Estimates from a network trained on simulations for real and hypothetical materials

At the ML-DFT-r2SCAN level, BiPt7Rh7Se22 (bismuth platinum rhodium selenide) in I4/mmm, No. 139 shows a cohesive energy E_c of 4.17 eV/atom.
At the ML-DFT-r2SCAN level, RbCr2Te4 (rubidium chromium telluride) in R-3m, No. 166 shows a cohesive energy E_c of 3.02 eV/atom.